Estimated by a model fitted to DFT

According to ML-predicted r²SCAN+rVV10, InS (100)/Rb2O (110) has a work of separation of 1 J/m^2.

According to ML-predicted r²SCAN+rVV10, WSi2 (001)/KTbS2 (10-11) (remark: this method failed a lab check: work of separation) has a work of separation of 0.8 J/m^2.

At the ML-predicted r²SCAN+rVV10 level, Ti (0001)/ThNi2 (0001) shows a work of separation of 4.8 J/m^2.

According to ML-predicted r²SCAN+rVV10, ScCl3 (0001)/4H SiC (0001)A has a work of separation of 0.3 J/m^2.

According to ML-predicted r²SCAN+rVV10, TaSi2 (10-11)/hexagonal Co (10-10) has a work of separation of 4.4 J/m^2.

At the ML-predicted r²SCAN+rVV10 level, V(110) on MgWO4(010) (wolframite structure) (remark: this method failed a lab check: a work of adhesion's change between two substrates) shows a work of separation of 2.4 J/m^2.

According to ML-predicted r²SCAN+rVV10, Fm-3m LiBr(100) on P-3m1 La2O2S(01-11) has a work of separation of 0.6 J/m^2.

According to ML-predicted r²SCAN+rVV10, Pm-3m HfRu(100) on I4/mcm Fe2B(001) has a work of separation of 4.7 J/m^2.

According to ML-predicted r²SCAN+rVV10, Ti2InN (10-10)/PtCoO2 (01-12) has a work of separation of 2.3 J/m^2.

At the ML-predicted r²SCAN+rVV10 level, P4/mmm CoPt(001) on P63/mmc La(0001) shows a work of separation of 4 J/m^2.

At the ML-predicted r²SCAN+rVV10 level, Cu (111)/Co2AlSi2 (11-20) shows a work of separation of 3.2 J/m^2.

At the ML-predicted r²SCAN+rVV10 level, NbAs (101)/Sc3InN (110) shows a work of separation of 2.7 J/m^2.